Machine-learning estimates, not calculations

Task: estimate the ML-estimated r²SCAN+rVV10 result for LaPt2(110) [Fd-3m]/CaTiO3(001) [Pnma] (remark: this method failed a lab check: work of separation).
Answer: W_sep 1.7 J/m^2

Task: estimate the ML-estimated r²SCAN+rVV10 result for a Pt(001)/WSi2(110) stack (remark: this method has passed no lab check, and failed one on pairs that react).
Answer: W_sep 4.8 J/m^2